Machine-learning estimates, not calculations

ML-r2SCAN+rVV10 run on Mo(110) on VSi2(0001) (remark: this method has passed no lab check, and failed one on pairs that react) finished: interfacial cleavage energy = 5 J/m2
ML-r2SCAN+rVV10 run on Po(100) deposited on Co2MnGa(100) finished: work of separation (WoS) = 2.03 J/m2
ML-r2SCAN+rVV10 run on AlB2-type YSi2(10-11) deposited on WTe2(001) finished: work of separation (WoS) = 0.45 J/m2
ML-r2SCAN+rVV10 run on CaAg(001) deposited on Ti2C(100) finished: work of separation (WoS) = 1.81 J/m2
ML-r2SCAN+rVV10 run on Cmce CoGe2(111) on F-43m BeTe(110) (remark: this method failed a lab check: work of separation) finished: work of separation (WoS) = 0.72 J/m2
ML-r2SCAN+rVV10 run on Pm-3m RuAl(111) on Pnma PtSi(011) finished: work of separation (WoS) = 4.82 J/m2
ML-r2SCAN+rVV10 run on TiO2(112) (I41/amd) deposited on FeAs2(010) finished: work of separation (WoS) = 1.26 J/m2
ML-r2SCAN+rVV10 run on VNi3(112) deposited on ThRh3(111) finished: work of separation (WoS) = 4.28 J/m2
ML-r2SCAN+rVV10 run on NbB2(0001) deposited on CoSi2(111) finished: work of separation (WoS) = 4.53 J/m2
ML-r2SCAN+rVV10 run on HgF2(110) deposited on SrSnO3(010) finished: work of separation (WoS) = 1.63 J/m2
ML-r2SCAN+rVV10 run on Pt(001) on PbO(001) (remark: this method failed a lab check: a work of adhesion's change between two substrates) finished: interfacial cleavage energy = 1.42 J/m2
ML-r2SCAN+rVV10 run on P63/mmc ZrNi3(10-10) on Pmmn TaNi3(010) finished: work of separation (WoS) = 4.55 J/m2
ML-r2SCAN+rVV10 run on ZrB12(100) deposited on TiSi2(010) (Cmcm) finished: work of separation (WoS) = 4.11 J/m2
ML-r2SCAN+rVV10 run on Au(100) deposited on AlB2(0001) finished: work of separation (WoS) = 3.28 J/m2
ML-r2SCAN+rVV10 run on Fe(110) on Si3N4(0001) (β-silicon nitride structure) (remark: this method failed its lab check) finished: interfacial cleavage energy = 3 J/m2
ML-r2SCAN+rVV10 run on P4/mmm CuAu(110) on Fm-3m HoAs(100) finished: work of separation (WoS) = 1.73 J/m2
ML-r2SCAN+rVV10 run on Pt6Si5(001) deposited on AuSn(10-11) finished: work of separation (WoS) = 2.14 J/m2
ML-r2SCAN+rVV10 run on I4122 CdAs2(100) on I4/mmm Pr2O2Te(101) finished: work of separation (WoS) = 0.72 J/m2
ML-r2SCAN+rVV10 run on NdSe(100) deposited on BaSnO3(110) (remark: this method failed a lab check: work of separation) finished: work of separation (WoS) = 2.24 J/m2
ML-r2SCAN+rVV10 run on ScNi2(110) deposited on Na(110) finished: work of separation (WoS) = 1.51 J/m2
ML-r2SCAN+rVV10 run on Pt2Ge3(100) deposited on MgPd(100) finished: work of separation (WoS) = 3.04 J/m2
ML-r2SCAN+rVV10 run on Pt(111) deposited on Cs2PtCl6(111) (remark: this method failed a lab check: work of separation) finished: work of separation (WoS) = 0.63 J/m2
ML-r2SCAN+rVV10 run on Al3Sc(111) on ZrSiO4(101) (remark: this method failed a lab check: a work of adhesion's change between two substrates) finished: interfacial cleavage energy = 1.29 J/m2
ML-r2SCAN+rVV10 run on Cmcm MgTi2O5(001) on P4/nmm CaHCl(001) finished: work of separation (WoS) = 0.28 J/m2
ML-r2SCAN+rVV10 run on FeNi(001) deposited on Ti3AlC(100) finished: work of separation (WoS) = 3.77 J/m2
ML-r2SCAN+rVV10 run on Imma MgB7(001) on R-3m CuInO2(01-12) finished: work of separation (WoS) = 2.65 J/m2
ML-r2SCAN+rVV10 run on hexagonal Co(0001) deposited on AgCd2GaS4(100) (remark: this method failed a lab check: work of separation) finished: work of separation (WoS) = 1.94 J/m2
ML-r2SCAN+rVV10 run on W2C(101) deposited on AlNbO4(001) (remark: this method failed a lab check: work of separation) finished: work of separation (WoS) = 1.28 J/m2
ML-r2SCAN+rVV10 run on P63/mmc Zr3Al3C5(0001) on Fm-3m BaO(100) (remark: this method failed a lab check: work of separation) finished: work of separation (WoS) = 0.98 J/m2
ML-r2SCAN+rVV10 run on Co2FeAl(100) deposited on LaPt2(111) finished: work of separation (WoS) = 3.41 J/m2
ML-r2SCAN+rVV10 run on α-W(111) deposited on CaTiO3(010) (remark: this method failed a lab check: work of separation) finished: work of separation (WoS) = 2.56 J/m2
ML-r2SCAN+rVV10 run on YB12(100) deposited on PdCu3(100) finished: work of separation (WoS) = 3.54 J/m2